Surrogate-model predictions

baddeleyite-type HfO2, Na substitutional on Hf adjacent to an Al substitutional on Hf
functional: ML-HSE06
pairing energy (> 0 is attractive) for Al_Hf (q = 0) + Na_Hf (q = 0) ⇌ (Al_Hf-Na_Hf) (q = 0): 1.46 eV

ZnO, Li interstitial adjacent to a Cl substitutional on O
functional: ML-predicted HSE06
pairing energy (> 0 is attractive) for neutral defects: -0.43 eV